Recall that the ML-estimated energy gap of Co2.9Zn0.1O4 is 1.54 electron-volts.
Recall that the ML-estimated energy gap of Rb10Zn4Ge4S17 is 3.35 electron-volts.
Recall that the ML-estimated elastic constant C44 of KInO2 is 35 GPa.
Recall that the ML-estimated static dielectric constant of HgH (mercury monohydride) is 5.9.
Recall that the ML-estimated atomic volume Ω of Gd2Mn2O7Sr is 12.64 Å³/atom.
Recall that the ML-estimated Debye temperature Θ_D of Pd3Rb2S4 is 173 K.
Recall that the ML-estimated atomic volume Ω of LiAu0.92Ga0.08I4 is 33.9 Å³/atom.
Recall that the ML-estimated enthalpy of formation of LiCdF3 is -2.66 eV/atom.
Recall that the ML-estimated atomic volume Ω of La2Zn5In0.92P0.08 is 21.6 Å³/atom.
Recall that the ML-estimated total thermal conductivity of Cu12As4O13 is 1.0 W/(m K).
Recall that the ML-estimated Debye temperature Θ_D of YNi6Sn6 is 333 K.
Recall that the ML-estimated total thermal conductivity of BaLa2GeS6 (R3, no. 146) is 1.0 W/(m K).